Machine-learning estimates for possibly hypothetical materials (not first-principles results):

Cu2NiSn3S8 (R-3m) by ML-r2SCAN+rVV10 => orientation-averaged linear expansion coefficient α(300 K) 10.0 ×10⁻⁶ K⁻¹
amorphous Hf52Ba34Al14 oxynitride with 50% N by ML-r2SCAN+rVV10 (remark: a learned potential made the glass) => elastic modulus 84 GPa
NbP(001) (I4_1md) contact to MgPSe3(0001) (R-3) by ML-r2SCAN+rVV10 with HSE06 band edges (remark: this method failed a lab check) => n-SBH 1.66 eV
In2AsP (P-4m2), Sn on As's site, in the growth that favours it most by ML-r2SCAN+rVV10 with HSE06 band edges (remark: further charges may be stable) => formation energy with the Fermi level at midgap 1.02 eV
a-Te-Se-Ge-In (26 at.% Se, 21 at.% Ge and 19 at.% In, balance Te) by ML-r2SCAN (remark: a learned potential made the glass) => static dielectric constant 21.7
MnNi7 (111) surface (Fm-3m) by ML-r2SCAN => surface energy σ 2.12 J/m2
Ag2CdSiTe4 (I-42m), Ag–Cd antisite pair, charge: 0 by ML-r2SCAN+rVV10 => total energy change on exchanging the positions of two nearby atoms 0.12 eV
interface of GaSb0.375As0.625 with GaP (substrate: MgSe(110)) by ML-HSE06 + SOC (remark: this method failed a lab check) => valence-band offset (GaAs0.625Sb0.375 minus GaP) 0.53 eV
La-Ni-Hf metallic glass (39 at.% Ni and 7 at.% Hf, balance La) by ML-r2SCAN (remark: a learned potential made the glass; the modulus is about 15% above a fully relaxed glass's) => elastic modulus 34.7 GPa
Au on AlN(000-1) by ML-r2SCAN => γ_int 1.73 J/m2
interface of β-Ga1.75In0.25O3 with β-Al1.25In0.5Ga0.25O3 (substrate: β-Ga2O3(001)) by an ML model of a dielectric-dependent hybrid + SOC (remark: this method failed a lab check) => valence-band offset (β-In0.25Ga1.75O3 minus β-Al1.25In0.5Ga0.25O3) 0.13 eV
Er2PdAl3 (10-10) surface (P6_3/mmc) by ML-r2SCAN => workfunction 3.30 eV
Al9V3ZnFe3GeOs7 (P2_1/c) by ML-r2SCAN => effective hole mass 1.02 m_0
ordered BaTe0.2S0.8 (I4/m) by ML-r2SCAN+rVV10 => shear modulus of elasticity 24.9 GPa
InGaAs2(100) (P-4m2) [zincblende (110)]/KScSe2(10-14) (R-3m) interface by ML-r2SCAN+rVV10 with HSE06 band edges => valence-band offset (InGaAs2 minus KScSe2) 0.77 eV
KLiPbS2 (0001) surface (P6_3/m) by ML-r2SCAN+rVV10 => surface energy σ 0.31 J/m2